Machine-learning estimates for possibly hypothetical materials (not calculations).

Task: estimate the ML-DFT-r2SCAN result for a (114)-oriented Nb$_4$BS$_4$ surface (space group I4/mcm).
Answer: adsorption energy of H by r2SCAN 0.12 eV

Task: estimate the ML-r²SCAN+rVV10 result for AgCd2GaSe2S2 (space group P1).
Answer: bulk modulus 59 GPa

Task: estimate the ML-r²SCAN on a learned potential's paths result for W hopping between interstitial positions in CrVW$_2$O$_8$ (space group C2/m) (ion charge: 2, path: the easiest).
Answer: migration barrier 1.45 eV

Task: estimate the ML-RPBE result for the (001) surface of ZnGa2SiP4 (space group I-4).
Answer: adsorption energy of Cl by RPBE -0.72 eV

Q: What does ML-r²SCAN+rVV10 give for a neutral vacancy on the Sc sublattice (V$_{\mathrm{Sc}}$) in BeSc$_7$I$_{12}$ (space group R-3) (Sc-rich)?
A: The defect formation energy is 0.98 eV.

Q: What does ML-DFT-r2SCAN give for Y on 4H-SiC(0001)?
A: The interface energy is 0.63 J/m².

Task: estimate the ML-DFT-HSE06 result for RbLu$_3$InGaCu$_2$Te$_8$ (space group P1).
Answer: estimated band gap 1.21 eV

Q: What does ML-r²SCAN+rVV10 give for a (11-20)-oriented NbNi$_2$As$_3$ surface (space group P-3m1)?
A: The surface energy is 1.31 J/m².

Task: estimate the ML-r²SCAN+rVV10 result for Tl$_2$ZnTe$_4$ (space group I-4).
Answer: energy of formation -0.25 eV per atom

Q: What does ML-r²SCAN+rVV10 with HSE06 band edges give for ML WSi$_2$N$_4$/Sb(01-12) (remark: this method failed a lab check)?
A: The electron barrier is 1.11 eV.

Task: estimate the ML-r²SCAN with HSE06 band edges result for a substitutional Al impurity at the Mg site (Al$_{\mathrm{Mg}}$) in BaSr$_2$MgSi$_2$O$_8$ (space group P-3m1) (in the growth that favours it most) (remark: further charges may be stable).
Answer: formation energy with Fermi level in mid gap -0.19 eV

Q: What does ML-r²SCAN with HSE06 band edges give for Ti2AlN on SiGe(001) (remark: this method failed a lab check)?
A: The electron barrier is 0.56 eV.